Compound	Symmetry	Case	Theory	Formation enthalpy [eV]
MnTiVS4	Cm	neutral sulfur vacancy (Vac_S), at the S-rich extreme	ML-r²SCAN	3.35
CeZr2N4	Pnma	neutral N vacancy, N-rich	ML-r²SCAN	1.14